ML estimates

Q: What does ML-r²SCAN give for Rh2PbAs (Pmmn)?
A: The ε1 at 633 nm is -3.3.

Task: estimate the ML-r²SCAN result for GaIr2Zr2 (P4/mbm, no. 127).
Answer: ε1 at 633 nm 1.9

Task: estimate the ML-r²SCAN result for ZrTi2C2 (R-3m, no. 166).
Answer: ε1 at 633 nm 4.9

Q: What does ML-r2SCAN+rVV10 give for VNbSeS3 (Pm, no. 6)?
A: The ε1 at 633 nm is 10.7.